Compound & Symmetry & Theory & r2SCAN gap without SOC [eV] \\
\hline
Cs5BiO & Immm & ML-r²SCAN & 0.52 \\